Surrogate-model predictions

Task: estimate the ML-DFT-HSE06 result for interstitial Ga neighboring a vanadium interstitial defect in wurtzite gallium nitride (remark: shallow levels aren't counted).
Answer: (2+/3+) thermodynamic transition level above the valence band edge 1.56 eV

Task: estimate the ML-DFT-HSE06 result for a missing O atom neighboring a K interstitial defect in hexagonal lanthanum oxide (remark: shallow levels aren't counted).
Answer: (3-/2-) thermodynamic transition level above the valence band edge 5.31 eV

Task: estimate the ML-predicted DFT-HSE06 result for F at the O position neighboring a Na interstitial defect in corundum (alumina) (remark: shallow levels aren't counted).
Answer: (2-/0) thermodynamic transition level above the valence band edge 7.72 eV

Q: What does ML-DFT-HSE06 give for Ag at the Hf position neighboring Ba at the Hf position in monoclinic hafnium oxide (remark: shallow levels aren't counted)?
A: The (-/0) thermodynamic transition level above the valence band edge is 0.85 eV.